ML estimates for possibly hypothetical materials (not calculations):

Compound	Space group	System	Method	Remark	Result
tetragonal Hf₅OsBi₂(110) slab	I4/mcm	-	ML-DFT (r2SCAN)	-	surface energy 0.9 J/m2
In₀.₇₅Al₀.₂₅As/GaP₀.₀₆₂₅Sb₀.₉₃₇₅, (001) orientation, at the in-plane lattice constant of In₀.₅₆₂₅Al₀.₄₃₇₅As	-	-	ML-HSE06 with spin–orbit coupling	this method failed a lab check	electron barrier from the first layer into the second 0.7 eV
ML antimonene supported on Ir (110)	-	-	ML-r2SCAN+rVV10	-	unrelaxed work of separation 3.7 J/m²
Ta4ZnIn3Rh24	P4/mmm	(113) surface	ML-DFT (r2SCAN)	-	surface energy 2.2 J/m2
Ge₂₂Te₅₈Se₁₂S₈ glass	-	-	ML-r2SCAN+rVV10	a learned potential made the glass	formation energy 0.0 eV/atom
AlAs/In₀.₈₇₅Al₀.₁₂₅As, (001) orientation, at the in-plane lattice constant of GaAs	-	-	ML-HSE06 with spin–orbit coupling	this method failed a lab check	hole barrier from the first layer into the second -0.8 eV
bilayer ZrNbS₄	-	-	ML-r2SCAN+rVV10	this method failed a lab check	work of separation 0.33 J/m²
Ir (001) on a Li₂O (110) substrate	-	-	ML-r2SCAN+rVV10 with HSE06 band edges	-	electron barrier 3.8 eV
rhombohedral InGaO₃	R3c	-	ML-DFT (r2SCAN)	-	mean lattice thermal conductivity with one isotope of each element at 300 K by the Boltzmann equation in r2SCAN 11 W/(m K)
orthorhombic SrYAgSe₃(011) slab	Cmcm	from the bulk band edges	ML-r2SCAN+rVV10	-	ionization energy 5.6 eV
tetragonal RhZn₂Si₄	I4/mmm	-	ML-DFT (r2SCAN)	-	bulk modulus 118 GPa
triclinic BaCu₁₅IrGa₈Al₇Te₃₂(11̄0) slab	P1	-	ML-DFT (r2SCAN)	-	surface energy 0.4 J/m2
rhombohedral MoB₄(101̄1) slab	R3̄m	-	ML-DFT (LDA)	-	surface energy 2.9 J/m2
amorphous Sb42S41Te17	-	-	ML-r2SCAN+rVV10	a learned potential made the glass	Young's modulus 20 GPa
tetragonal MnAuAl₂	P4/mmm	-	ML-DFT (r2SCAN)	-	bulk modulus 116 GPa
GaAs0.5Sb0.5/Zn0.5625Cd0.4375S0.5625Te0.4375 on Zn0.3125Mg0.6875Se(001)	-	-	ML-HSE06 with spin–orbit coupling	this method failed a lab check	electron barrier from the first layer into the second 0.0 eV